ML estimates for real and hypothetical materials.

Formula; Theory; Estimated second layer's gap [eV]
junction between In0.5625Ga0.4375As0.0625Sb0.9375 and Al0.75Ga0.25Sb, pseudomorphic on In0.8125Ga0.1875As0.3125P0.6875(110); ML-HSE06 with spin–orbit coupling; 0.9